Estimates for ideal, clean interfaces

Pmmn Cu3Al(100) on P63/mmc Hf3Al3C5(0001) by ML-estimated r2SCAN+rVV10 -> interfacial work of separation 3.02 J m⁻²
Pnma Cr3C2(001) on R-3 CaSnO3(10-14) by ML-estimated r2SCAN+rVV10 (remark: this method failed a lab check: work of separation) -> interfacial work of separation 2.87 J m⁻²
rhombohedral InF$_{3}$ (0001) with a cubic TmTl (111) overlayer by ML-estimated r2SCAN+rVV10 (remark: this method failed a lab check: work of separation) -> interfacial work of separation 3.23 J m⁻²
P63/mmc TlInS2(0001) on I-42d CdGeAs2(101) by ML-estimated r2SCAN+rVV10 -> interfacial work of separation 0.37 J m⁻²
hexagonal Tc (10$\bar{1}$1) with a cubic Co$_{2}$MnSi (211) overlayer by ML-estimated r2SCAN+rVV10 -> interfacial work of separation 4.89 J m⁻²
Be(0001) on Al2O3(100) (β-gallia structure) by ML-estimated r2SCAN+rVV10 (remark: this method failed a lab check: a work of adhesion's change between two substrates) -> interfacial work of separation 0.4 J m⁻²
tetragonal Cu$_{2}$ZnSiTe$_{4}$ (103) with a rhombohedral Ba$_{3}$V$_{2}$O$_{8}$ (01$\bar{1}$5) overlayer by ML-estimated r2SCAN+rVV10 -> interfacial work of separation 0.81 J m⁻²
hexagonal Tl (0001) with a hexagonal MoP (10$\bar{1}$1) overlayer by ML-estimated r2SCAN+rVV10 -> interfacial work of separation 1.88 J m⁻²